Machine-learning estimates, not calculations

Within ML-estimated r2SCAN+rVV10, a film of V<sub>3</sub>Sn (111) on HoHg (111) is found to have a separation work of 3.03 J/m².
W(110) on TiO2-ended SrTiO3(001) (cubic perovskite structure) was studied in ML-estimated r2SCAN+rVV10 (remark: this method failed a lab check: a work of adhesion's change between two substrates), where its ideal work of separation (W<sub>sep</sub>) equals 2.07 J/m².
Within ML-estimated r2SCAN+rVV10, a film of Rb<sub>2</sub>Se (110) on RuSi (110) is found to have a separation work of 0.9 J/m².
Within ML-estimated r2SCAN+rVV10, a film of PtCoO<sub>2</sub> (0001) on Ni<sub>2</sub>Si (001) is found to have a separation work of 5.74 J/m².
Ag(001) on AlN(11−20) (wurtzite structure) was studied in ML-estimated r2SCAN+rVV10 (remark: this method failed its lab check), where its ideal work of separation (W<sub>sep</sub>) equals 1.19 J/m².
Within ML-estimated r2SCAN+rVV10, a film of Ba<sub>5</sub>Sb<sub>4</sub> (201) on YNiSb (110) is found to have a separation work of 1.56 J/m².
a film of InGaN<sub>2</sub> (100) [wurtzite (11-20)] on Ba<sub>3</sub>P<sub>4</sub> (010) was studied in ML-estimated r2SCAN+rVV10, where its separation work equals 1 J/m².
a film of BPO<sub>4</sub> (100) on InSb (100) was studied in ML-estimated r2SCAN+rVV10, where its separation work equals 0.25 J/m².
Within ML-estimated r2SCAN+rVV10, a film of SrTl (111) on MgTiO<sub>3</sub> (01-12) (remark: this method failed a lab check: work of separation) is found to have a separation work of 1.07 J/m².
Within ML-estimated r2SCAN+rVV10, a film of Pt<sub>3</sub>Sn (111) on Ta<sub>2</sub>O<sub>5</sub> (100) (B-type pentoxide structure) (remark: this method failed a lab check: a work of adhesion's change between two substrates) is found to have an ideal work of separation (W<sub>sep</sub>) of 0.92 J/m².
a film of Cu<sub>2</sub>CdSiTe<sub>4</sub> (110) on BaF<sub>2</sub> (110) was studied in ML-estimated r2SCAN+rVV10, where its separation work equals 0.36 J/m².
a film of monoclinic MoO<sub>2</sub> (010) on BeO (11-20) was studied in ML-estimated r2SCAN+rVV10 (remark: this method failed a lab check: work of separation), where its separation work equals 0.41 J/m².
Within ML-estimated r2SCAN+rVV10, P-421c Pd4S(001) on Pm-3m YZn(100) is found to have a separation work of 4.85 J/m².
Within ML-estimated r2SCAN+rVV10, a film of CoPt (101) on Sr<sub>2</sub>Si (100) (remark: this method failed a lab check: work of separation) is found to have a separation work of 1.54 J/m².
a film of PrPt<sub>2</sub> (110) on Cu<sub>3</sub>NbS<sub>4</sub> (110) was studied in ML-estimated r2SCAN+rVV10 (remark: this method failed a lab check: work of separation), where its separation work equals 1.79 J/m².
Within ML-estimated r2SCAN+rVV10, P21212 Pd7Se4(010) on Pnma IrGe(001) is found to have a separation work of 2.54 J/m².
Within ML-estimated r2SCAN+rVV10, Pm-3m NbIr3(100) on R-3m CdCN2(11-20) (remark: this method failed a lab check: work of separation) is found to have a separation work of 2.14 J/m².
Within ML-estimated r2SCAN+rVV10, a film of Na (111) on Pd<sub>4</sub>Se (100) is found to have a separation work of 1.95 J/m².
Within ML-estimated r2SCAN+rVV10, a film of Cu<sub>3</sub>Au (100) on Pd<sub>4</sub>S (001) is found to have a separation work of 3.8 J/m².
Fdd2 Ag2O3(010) on P21/c TaON(100) was studied in ML-estimated r2SCAN+rVV10, where its separation work equals 1.91 J/m².
Within ML-estimated r2SCAN+rVV10, a film of HfN (100) on CoSi (110) is found to have a separation work of 2.38 J/m².
Within ML-estimated r2SCAN+rVV10, a film of Ti<sub>2</sub>C (110) on cubic La (110) is found to have a separation work of 3.07 J/m².
a film of NbAs (103) on Rb<sub>2</sub>ZnCl<sub>4</sub> (001) was studied in ML-estimated r2SCAN+rVV10 (remark: this method failed a lab check: work of separation), where its separation work equals 0.36 J/m².
Within ML-estimated r2SCAN+rVV10, a film of Pd<sub>7</sub>Se<sub>2</sub> (100) on ThNi<sub>2</sub> (0001) is found to have a separation work of 3.55 J/m².
Within ML-estimated r2SCAN+rVV10, a film of TiRu (111) on MoP (0001) is found to have a separation work of 4.75 J/m².
Within ML-estimated r2SCAN+rVV10, a film of CoAl (110) on NiO (100) (remark: this method failed a lab check: work of separation) is found to have a separation work of 1.34 J/m².
Within ML-estimated r2SCAN+rVV10, a film of Mo (100) on TiRu (110) is found to have a separation work of 4.75 J/m².
a film of Sr<sub>4</sub>As<sub>2</sub>O (001) on ZnSb<sub>2</sub>O<sub>6</sub> (100) was studied in ML-estimated r2SCAN+rVV10, where its separation work equals 1.25 J/m².
Within ML-estimated r2SCAN+rVV10, a film of HfIr<sub>3</sub> (110) on orthorhombic CaSnO<sub>3</sub> (001) (remark: this method failed a lab check: work of separation) is found to have a separation work of 2.86 J/m².
a film of Ti<sub>3</sub>InN (110) on CuInS<sub>2</sub> (101) was studied in ML-estimated r2SCAN+rVV10 (remark: this method failed a lab check: work of separation), where its separation work equals 3.06 J/m².
a film of CaWO<sub>4</sub> (001) on rhombohedral LaAlO<sub>3</sub> (01-12) was studied in ML-estimated r2SCAN+rVV10, where its separation work equals 1.42 J/m².
Within ML-estimated r2SCAN+rVV10, a film of Cr (110) on TiRu (100) is found to have a separation work of 4.73 J/m².